# ML estimates (not first-principles results)

Crystal, Symmetry, Functional, Predicted energy band gap [eV]
MgNbAl14, "Cmmm, #65", ML-DFT (r2SCAN), 0.00
Ag2HgSnSe3Te, "Cm, #8", ML-DFT (r2SCAN), 0.00